Estimates, from a fitted model

For each compound: ML-estimated atomic volume [Å³]; ML-estimated enthalpy of formation [eV atom⁻¹]; ML-estimated Debye temperature [kelvins]
K7NaSn2C2O4 = 24.5, -1.0, 225
Cd41Rh8 = 20.3, -0.15, 214
PrB2Ru2Si (space group I4/mmm) = 14.26, -0.65, 433
Mg5V2SiH14O19 = 9.05, -1.9, 551
Cs4TlPd3ICl10 = 32.3, -1.4, 131
ZnPH3Zr4N2O3 = 11.75, -1.9, 467
Tl2FeAg2S5 = 23.9, -0.31, 172
MgLaCuP2 = 20.4, -1.0, 365